Estimates for ideal, clean interfaces

| crystal | functional | remark | work of separation [J/m²] |
|---|---|---|---|
| Fm-3m tantalum carbide (100) on an I4/mmm Y2BiO2(103) substrate | surrogate r²SCAN+rVV10 | - | 1.38 |
| Cmcm zirconium disilicide (021) on a Fm-3m rhodium(110) substrate | surrogate r²SCAN+rVV10 | - | 4.77 |
| P63/mmc samarium(0001) on a P-6m2 molybdenum phosphide (10-10) substrate | surrogate r²SCAN+rVV10 | - | 3.51 |
| Fm-3m rhodium(110) on a P4mm barium titanate (210) substrate | surrogate r²SCAN+rVV10 | this method failed a lab check: work of separation | 1.92 |
| aluminum(001) deposited on rock salt-structured calcium oxide (110) | surrogate r²SCAN+rVV10 | this method failed a lab check: a work of adhesion's change between two substrates | 1.82 |
| Pm-3m ScPt(111) on a Pnma bismuth sulfide (100) substrate | surrogate r²SCAN+rVV10 | this method failed a lab check: work of separation | 1.98 |
| Fm-3m Al(111) on P6222 TaGe2(10-10) | surrogate r²SCAN+rVV10 | - | 2.51 |
| C2/m Ni3Sn4(001) on a Fm-3m rubidium fluoride (100) substrate | surrogate r²SCAN+rVV10 | this method failed a lab check: work of separation | 0.35 |